# Properties predicted by machine learning (not first-principles results)

Task: estimate the ML-r2SCAN+rVV10 result for C10H8BrN3O2 (P-1).
Answer: B_0 14 GPa

Q: What does ML-HSE06 give for interstitial Li in ZnCO3 (R-3c) (remark: further charges may be stable)?
A: The (+/0) level relative to the valence band maximum is 4.7 eV.

Q: What does ML-r2SCAN+rVV10 with HSE06 band edges give for the In(101)–Ca-terminated orthorhombic perovskite-type CaSnO3(010) interface?
A: The φ_Bn is 0.4 eV.

Q: What does ML-r2SCAN+rVV10 give for ScGaSiTe(10-14) surface (R-3m)?
A: The surface formation energy is 0.6 J/m^2.

Q: What does ML-r2SCAN+rVV10 give for the GaOBr homobilayer (remark: this method failed a lab check)?
A: The work of adhesion is 0.22 J/m^2.

Task: estimate the ML-PBEsol result for Pd8AgGa2(100) surface (C2/m).
Answer: surface formation energy 1.6 J/m^2

Q: What does ML-r2SCAN give for amorphous Sb78Ti14Mg8 oxide (remark: a learned potential made the glass)?
A: The energy of formation (E_form) is -2.0 eV per atom.

Task: estimate the ML-r2SCAN result for NaLi2Bi (Fm-3m).
Answer: predicted E_g 0.9 eV

Task: estimate the ML-r2SCAN result for the ScCu2Ga/GaN(10-10) contact.
Answer: interfacial energy 0.0 J/m^2

Task: estimate the ML-r2SCAN result for Mg3Pt4Ga (R3).
Answer: bare plasma frequency ω_pl 4.3 eV

Task: estimate the ML-RPBE result for MoAs2(103) surface (Pnma).
Answer: work function 4.6 eV

Task: estimate the ML-r2SCAN result for Ti4La3Pt2 (C2/m).
Answer: bare plasma frequency ω_pl 2.0 eV

Task: estimate the ML-r2SCAN+rVV10 result for S0.55Ge0.24Sb0.21 glass (remark: a learned potential made the glass).
Answer: formation energy relative to the pure elements -0.2 eV per atom

Q: What does ML-r2SCAN give for SrCa6Pd3O12 (P1)?
A: The hole eff. mass is 8 m_e.

Task: estimate the ML-r2SCAN result for Hf3NiAl8 (Fd-3m).
Answer: bare plasma frequency ω_pl 2.7 eV

Q: What does ML-r2SCAN give for Au8Pd3 (C2/m)?
A: The B_0 is 162 GPa.